Surrogate-model predictions

According to estimated HSE06, the F_O-Cr_i complex in wurtzite ZnO (remark: shallow levels aren't counted) has a transition level above valence band (+2/+1) of 1.74 eV.
At the estimated HSE06 level, Y in place of one Si atom paired with a Cr atom at an interstitial site in α-quartz SiO2 shows an association energy for Y_Si(-1) + Cr_i(0) → Y_Si–Cr_i(-1) of 0.66 eV.
According to ML-predicted HSE06, a nearest-neighbor pair of substitutional Al on the Si sublattice and Al at a C site in 4H-SiC has a binding energy (positive if they attract) (Al_C(0) + Al_Si(-1) → Al_C–Al_Si(-1)) of 0.22 eV.
According to ML-predicted HSE06, the 1NN complex of the Cd-on-Hf substitution with an extra Cr atom between lattice sites in ferroelectric orthorhombic HfO2 (remark: shallow levels aren't counted) has a transition level for -1/-2 relative to the VBM of 4.32 eV.
According to estimated HSE06, C on Zn's site next to Re on Zn's site in zinc-blende ZnSe has a binding energy (positive if they attract) (Fermi level at mid-gap) of 0.43 eV.
At the ML-HSE06 level, one Al atom in place of a host Ga atom and the In_Ga substitutional defect on neighbouring sites in zinc-blende GaAs shows a binding energy for all-neutral constituents of -0.01 eV.
At the ML-predicted HSE06 level, the Ge_Y-La_Y pair in bixbyite Y2O3 (remark: shallow levels aren't counted) shows a CBM-referenced depth of ε(+2/+1) of 5.25 eV.
At the estimated HSE06 level, O at a site normally held by N paired with the Y-on-Al substitution at nearest-neighbour distance in wurtzite AlN in P63mc shows a binding energy for E_F pinned at the valence band's top of 0.43 eV.